Within ML-DFT-r2SCAN, Si3O3N2 [Cm] is found to have a density-of-states mass of conduction electrons of 0.52 m₀. Within ML-DFT-r2SCAN, Ba<sub>2</sub>Li<sub>4</sub>ZnS<sub>7</sub> [Pnma] is found to have a density-of-states mass of conduction electrons of 1.49 m₀.